Within ML-r²SCAN+U, TlY2Cu3O6 in C2/m is found to have an electron band mass of 0.67 m_e.
Within ML-r²SCAN+rVV10 with HSE06 band edges, a rosiaite-type PbSb₂O₆(10-11)/orthorhombic K₂S₃(110) stack is found to have a valence band step from K₂S₃ to PbSb₂O₆ of -1.63 eV.
Within ML-r²SCAN+rVV10, a trigonal TiSe₂(0001)/orthorhombic CaZrO₃(010) junction (remark: this method failed a lab check) is found to have a work of separation W_sep of 0.48 J m⁻².
Within ML-r2SCAN meta-GGA, a (210) slab of DySbO₃ in Pnma (remark: 4f levels left out) is found to have a VBM depth below vacuum of 5.32 eV.
Within ML-r²SCAN+rVV10 with HSE06 band edges, Ag(111) on Y2Si2O7(111) (thortveitite structure) is found to have an n-type barrier height of 2.66 eV.
Within ML-r2SCAN meta-GGA, Tm₂Ti₁₅Cu₂As₁₆ in I4/m is found to have a shear modulus G of 70 GPa.
Within ML-RPBE, a (010) slab of Sc₄Al₆W₅ in Pca2₁ is found to have a workfunction of 3.82 eV.
Within ML-HSE06+SOC, the GaAs/Al₀.₃₇₅In₀.₆₂₅P interface (substrate: AlAs₀.₀₆₂₅P₀.₉₃₇₅(001)) (remark: this method failed a lab check) is found to have a valence band step from In₀.₆₂₅Al₀.₃₇₅P to GaAs of 0.64 eV.